ML-r2SCAN+U shifted to the HSE06 gap gives CaTi4O4(PO4)4 in P-1 an onset of direct absorption at 10 per μm of 4.58 eV.

ML-r2SCAN+U+rVV10 shifted to the HSE06 gap predicts that Si$_6$H$_{13}$Cl$_2$Fe$_2$NO$_{11}$ in Cc, monoclinic has an onset of direct absorption at 10 per μm of 6.54 eV.

ML-r2SCAN shifted to the HSE06 gap gives K$_5$RbBr$_6$ in I$\bar{4}$c2, tetragonal an onset of direct absorption at 10 per μm of 6.48 eV.

ML-r2SCAN shifted to the HSE06 gap predicts that FeTaF$_6$ in R$\bar{3}$m, rhombohedral has an onset of direct absorption at 10 per μm of 3.53 eV.

ML-r2SCAN+rVV10 shifted to the HSE06 gap gives AlIn$_4$Ga$_2$BSe$_{12}$ in P$\bar{1}$, triclinic an onset of direct absorption at 10 per μm of 2.97 eV.

ML-r2SCAN+rVV10 shifted to the HSE06 gap predicts that K4Rb2SbAs in P-6m2 has an onset of direct absorption at 10 per μm of 1.79 eV.

ML-r2SCAN+U shifted to the HSE06 gap gives AlP$_2$O$_7$ in P$\bar{1}$, triclinic an onset of direct absorption at 10 per μm of 3.16 eV.

ML-r2SCAN+U shifted to the HSE06 gap predicts that TlP4O12 in P21 has an onset of direct absorption at 10 per μm of 2.08 eV.

ML-r2SCAN+rVV10 shifted to the HSE06 gap predicts that Cs$_{16}$K$_9$Rb$_3$Na$_4$Cl$_{32}$ in C2/m, monoclinic has an onset of direct absorption at 10 per μm of 6.91 eV.

ML-r2SCAN+rVV10 shifted to the HSE06 gap gives Se11H9Cl2N3O5 in P-1 an onset of direct absorption at 10 per μm of 3.15 eV.

ML-r2SCAN shifted to the HSE06 gap predicts that MgBe$_7$Te$_8$ in C2, monoclinic has an onset of direct absorption at 10 per μm of 4.17 eV.

ML-r2SCAN+rVV10 shifted to the HSE06 gap predicts that PtF4 in P21/c has an onset of direct absorption at 10 per μm of 4.03 eV.